These calculated values have been blurred a little, so none is exact

{"formula": "sinoite (Si2N2O)", "case": "O_N–Vac_Si pair", "xc": "approximate HSE06 hybrid DFT", "remark": "O_N–v_Si can rearrange into a lower defect; v_Si can rearrange into a lower defect", "E_bind for (O_N-Vac_Si)^{0} from O_N^{+} + Vac_Si^{-} (energy cost of separating the pair) [eV]": 3.39}
{"formula": "4H-SiC", "case": "Cl_C–N_i pair", "xc": "approximate HSE06 hybrid DFT", "remark": "N_i can rearrange into a lower defect", "E_bind for neutral defects (energy cost of separating the pair) [eV]": 3.04}
{"formula": "m-HfO2", "case": "Ti_Hf–H_i pair", "xc": "approximate HSE06 hybrid DFT", "E_bind for neutral defects (energy cost of separating the pair) [eV]": 2.31}
{"formula": "alpha-quartz SiO2", "sg": "P3221", "case": "F on O's site next to P on Si's site", "xc": "approximate HSE06 hybrid DFT", "remark": "F_O–P_Si(+2) may not be converged", "E_bind for Fermi energy at the valence band edge (energy cost of separating the pair) [eV]": -1.05}
{"formula": "monoclinic ZrO2", "sg": "P21/c, No. 14", "case": "O_i–O_i pair", "xc": "approximate HSE06 hybrid DFT", "remark": "O_i–O_i(0) is lower with its parts further apart", "E_bind for (O_i-O_i)^{0} from O_i^{0} + O_i^{0} (energy cost of separating the pair) [eV]": 0.14}
{"formula": "diamond cubic Si", "sg": "Fd-3m, No. 227", "case": "Te_Si–Te_Si pair", "xc": "approximate HSE06 hybrid DFT", "E_bind for neutral defects (energy cost of separating the pair) [eV]": 0.81}
{"formula": "cubic Y2O3", "sg": "Ia-3", "case": "Ge on Y's site next to a vacancy of Y", "xc": "approximate HSE06 hybrid DFT", "remark": "the host may rearrange around Ge_Y–v_Y(0)", "E_bind for neutral defects (energy cost of separating the pair) [eV]": 3.62}
{"formula": "ordered Hf0.5Zr0.5O2", "sg": "Pc, No. 7", "case": "La_Zr–H_i pair, compositionally ordered alloy", "xc": "approximate HSE06 hybrid DFT", "E_bind for Fermi energy at mid-gap (energy cost of separating the pair) [eV]": 0.31}